Estimates only: a machine-learned model predicted what each named method would give, and no value below is a calculation or measurement. Some random noise has been added.

As for the Br_Ge–Moᵢ complex in diamond-cubic Ge (Fd-3m), the pair binding energy for neutral pair from neutral constituents (energy released on pairing) with surrogate hybrid DFT (HSE06) comes out at 2.15 eV.
With surrogate hybrid DFT (HSE06), the E$_{b}$ (positive if bound) for neutral pair from neutral constituents for La on Ge's site next to interstitial Na in zinc-blende SiGe (F-43m, an ordered alloy) is about 2.1 eV.
The overall binding energy for a single Sb3SiV defect in Ge (remark: all defects neutral), according to surrogate hybrid DFT (HSE06), is about 4.8 eV.
Checked the surrogate hybrid DFT (HSE06) binding energy (positive if they attract) (between neutral defects) for Cr on Si's site next to Sb on Ge's site in zinc-blende SiGe (F-43m, an ordered alloy) and got about 1.7 eV.
For the As-Mn pair (As(Si)–Mn(i)) in diamond cubic elemental silicon (Fd-3m), we find the surrogate hybrid DFT (HSE06) binding energy Eb for neutral pair from neutral constituents (energy released on pairing) to be about 0.49 eV.
According to surrogate hybrid DFT (HSE06), the binding energy of the complex (neutral defects, positive if bound) for the Y_Si–Cr_Si pair in elemental silicon (Si) equals 2.26 eV.
Evaluating the binding energy (positive if they attract) (between neutral defects) for a Ni_Si-Scᵢ pair in zincblende Si₀.₅Ge₀.₅ (F4̄3m, no. 216, chemically ordered alloy) with surrogate hybrid DFT (HSE06) gives about 2.15 eV.
For the incremental interstitial binding energy for a single gold interstitial trapped by the dopant-decorated vacancy Ge4V in Si (silicon) (remark: all defects neutral), the surrogate hybrid DFT (HSE06) value is 5.1 eV.
Result for As on Si's site next to Cr on Si's site in zinc-blende SiGe (F-43m, an ordered alloy), surrogate hybrid DFT (HSE06) level, binding energy Eb for neutral pair from neutral constituents (positive if bound): about 1.6 eV.
